{"formula": "Cr3Ru3Ge2", "sg": "P-6m2, no. 187", "case": "(10-10)-oriented surface", "xc": "ML-RPBE", "DFT-RPBE adsorption energy E_ads of H [eV]": -0.55}
{"formula": "YRhPtIn", "sg": "F-43m, no. 216", "case": "(100)-oriented surface", "xc": "an ML model of the study of adsorption in HSE06 (starting from r2SCAN's structures)", "HSE06 ΔE_ads(O) [eV]": -0.71}